Estimates for ideal, clean interfaces

Formula & Theory & Remark & Result \\
\hline
titanium(10-10) grown on gallium phosphide (111)B & estimated r2SCAN+rVV10 & this method failed a lab check: work of separation & work of interfacial separation 3.62 J/m² \\
P21/m HfTe3(001) on Pm-3m VRh3(100) & estimated r2SCAN+rVV10 & - & work of interfacial separation 2.23 J/m² \\
Ti$_{3}$Se$_{4}$(10-10) grown on chromium(110) & estimated r2SCAN+rVV10 & - & work of interfacial separation 2.03 J/m² \\
Fm-3m Co2FeAl(110) on R-3m Bi2Te3(0001) & estimated r2SCAN+rVV10 & this method failed a lab check: work of separation & work of interfacial separation 1.09 J/m² \\
tetragonal lead titanate (100) grown on cadmium bromide (0001) & estimated r2SCAN+rVV10 & - & work of interfacial separation 0.33 J/m² \\
platinum silicide (101) grown on potassium tetrachloroplatinate (100) & estimated r2SCAN+rVV10 & this method failed a lab check: work of separation & work of interfacial separation 0.34 J/m² \\
Pm-3m LaZn(110) on Fm-3m Cu(111) & estimated r2SCAN+rVV10 & - & work of interfacial separation 2.56 J/m² \\
lithium fluoride (100) grown on CuBS$_{2}$(110) & estimated r2SCAN+rVV10 & - & work of interfacial separation 0.23 J/m² \\
cadmium diphosphide (100) grown on calcium sulfide (100) & estimated r2SCAN+rVV10 & - & work of interfacial separation 0.46 J/m² \\
cerium(001) on B-terminated zirconium diboride (0001) & estimated r2SCAN+rVV10 & this method has passed no lab check, and failed one on pairs that react & work of separation (WoS) 5.17 J/m² \\
tungsten mononitride (0001) grown on cadmium diarsenide (110) & estimated r2SCAN+rVV10 & this method failed a lab check: work of separation & work of interfacial separation 2.26 J/m² \\
Y$_{4}$C$_{5}$(010) grown on TiW(100) [bcc (100)] & estimated r2SCAN+rVV10 & - & work of interfacial separation 3.98 J/m² \\
Ti$_{3}$AlC(100) grown on NdMg$_{2}$(100) & estimated r2SCAN+rVV10 & - & work of interfacial separation 2.42 J/m² \\
Pm-3m TiRe(100) on R-3m NaInS2(10-14) & estimated r2SCAN+rVV10 & this method failed a lab check: work of separation & work of interfacial separation 2.16 J/m² \\
FeCo(110) grown on V$_{3}$B$_{4}$(001) & estimated r2SCAN+rVV10 & - & work of interfacial separation 4.84 J/m² \\
chromium(110) on dinickel silicide (101) & estimated r2SCAN+rVV10 & this method has passed no lab check, and failed one on pairs that react & work of separation (WoS) 4.33 J/m² \\
Fm-3m Al(111) on Imm2 Cu2GeTe3(121) & estimated r2SCAN+rVV10 & - & work of interfacial separation 1.02 J/m² \\
silver(110) grown on copper gallium oxide (01-12) & estimated r2SCAN+rVV10 & this method failed a lab check: work of separation & work of interfacial separation 0.99 J/m² \\
copper(I) chloride (110) grown on lithium peroxide (10-12) & estimated r2SCAN+rVV10 & - & work of interfacial separation 0.39 J/m² \\
strontium tungstate (112) grown on silica(100) (I-42d) & estimated r2SCAN+rVV10 & - & work of interfacial separation 1.77 J/m² \\
yttrium phosphide (100) grown on titanium monoxide (201) & estimated r2SCAN+rVV10 & - & work of interfacial separation 1.59 J/m² \\
Y$_{5}$Ge$_{3}$(0001) grown on magnesium tetraboride (100) & estimated r2SCAN+rVV10 & this method failed a lab check: work of separation & work of interfacial separation 2.23 J/m² \\
Y$_{3}$Ge$_{4}$(001) grown on InGaN$_{2}$(100) [wurtzite (11-20)] & estimated r2SCAN+rVV10 & this method failed a lab check: work of separation & work of interfacial separation 2.11 J/m² \\
molybdenum disilicide (110) grown on aluminum(110) & estimated r2SCAN+rVV10 & - & work of interfacial separation 2.44 J/m² \\
hexagonal zinc sulfide (10-10) [4H polytype] grown on dysprosium oxytelluride (101) & estimated r2SCAN+rVV10 & - & work of interfacial separation 0.91 J/m² \\
Cmc21 MoP2(010) on Pnma ZrGe(001) & estimated r2SCAN+rVV10 & - & work of interfacial separation 1.72 J/m² \\
pentaniobium trisilicide (100) grown on tantalum carbide (100) & estimated r2SCAN+rVV10 & - & work of interfacial separation 3 J/m² \\
dinickel boride (101) grown on Cu$_{3}$Al(100) & estimated r2SCAN+rVV10 & - & work of interfacial separation 3.66 J/m² \\
ruthenium aluminide (100) grown on ditantalum boride (001) & estimated r2SCAN+rVV10 & - & work of interfacial separation 6.97 J/m² \\
ruthenium(0001) grown on Sr$_{4}$P$_{2}$O(001) & estimated r2SCAN+rVV10 & this method failed a lab check: work of separation & work of interfacial separation 1.64 J/m² \\
tantalum dioxide (100) grown on magnesium aluminate (111) & estimated r2SCAN+rVV10 & this method failed a lab check: work of separation & work of interfacial separation 1.33 J/m² \\
iridium oxide (110) grown on MnGa(001) & estimated r2SCAN+rVV10 & - & work of interfacial separation 4.32 J/m² \\